zinc metastannate (Pnma) | ML-r2SCANh, of the electrons alone, at long wavelengths | birefringence: 0.022
BiSb3(AlO3)4 (R32) | ML-r²SCAN | hole mass (along c): 1.88 m_e
K2Y2MnZnTe6 (Cmcm) | ML-r2SCAN and r2SCAN+rVV10 | birefringence: 0.351
Ca2RuInGe4 (Amm2) | ML-r²SCAN | permittivity at 633 nm (ε2): 14.7
Li2PrCl5 (Pnma), at 300 K | ML-r2SCAN+rVV10 | four phonon percent of heat carrying phonons scattering: 10.4
Sc8Ga3Si3Ag2 (R-3m) | ML-r²SCAN | least unscreened plasma energy over polarisations: 1.94 eV
C18H4SnF10N2O4 (P-1) | ML-r2SCAN+rVV10 shifted to the HSE06 gap | estimated onset above band gap: 0.055 eV
ZrPdGa2 (Pnma) | ML-r²SCAN | volume: 16.6 Å³ per atom
Nb3Mn2Pt (P4/mmm) | ML-r²SCAN | elastic constant (C11): 286 GPa
P6/mmm TiB2(10-12) on Fm-3m TaN(100), fit 2 | ML-r2SCAN+rVV10 | shortest distance across: 2.03 Å
Eu4K2O (I4/mmm) | ML-r2SCAN+rVV10 | spin polarisation at Fermi level: 44 %
La2CdSe4 (P-3) | ML-r2SCAN+rVV10 shifted to the HSE06 gap | birefringence at long wavelengths: 0.044